# Values estimated by a neural network for real and hypothetical materials (not calculations)

1. monoclinic PdAuSeO6 (C2/c): ML-r2SCAN ω_LO,max at Γ 679 1/cm
2. monoclinic C8H8CoN4O2S2 (P21/c): ML-r2SCAN+rVV10 DOS effective mass m_d* of the conduction band 8.9 m_0